compound; space group; method; remark; predicted band gap [eV]
cubic Nb3Fe20B6 (niobium iron boride); Fm-3m; ML-DFT-r2SCAN; -; 0.00
orthorhombic NaPt6Si4 (sodium platinum silicide); Pbam; ML-DFT-r2SCAN; -; 0.00
tetragonal Y2AgAl8 intermetallic; P4/mmm; ML-revTPSS; -; 0.00
orthorhombic Mg3In6P2Pd27Pt8; Pbcm; ML-DFT-r2SCAN; -; 0.00
tetragonal Cs2TiTl2Mg4 intermetallic; I4/mmm; ML-r²SCAN+rVV10; -; 0.00
monoclinic ZrAs2O7 (zirconium pyroarsenate); P21; ML-DFT-r2SCAN; -; 4.90
rhombohedral Ce3NbS8 (cerium niobium sulfide); R-3m; ML-r²SCAN+rVV10; -; 0.00
Y10Sn3Bi17Sb10; P-62m; ML-r²SCAN+rVV10; -; 0.00
orthorhombic TiAuB2 (titanium gold boride); Pmc21; ML-DFT-PBEsol; -; 0.00
tetragonal N4CuAg3; P4/mmm; ML-DFT-r2SCAN; -; 0.00
K3Mn2Co3N3; P-6m2; ML-DFT-PBEsol; -; 0.00
tetragonal AlCu2Sn15Bi6S27; P4/mmm; ML-r²SCAN+rVV10; -; 0.00
tetragonal TaNi9Si2 (tantalum nickel silicide); P4/mmm; ML-DFT-PBEsol; -; 0.00
tetragonal Y6CoNi intermetallic; I4/mmm; ML-DFT-r2SCAN; -; 0.00
monoclinic Eu14Ho16Pu2Sc4Te37S; C2/m; ML-r²SCAN+rVV10; 4f levels left out; 0.00
rhombohedral RePtAg intermetallic; R-3m; ML-DFT-r2SCAN; -; 0.00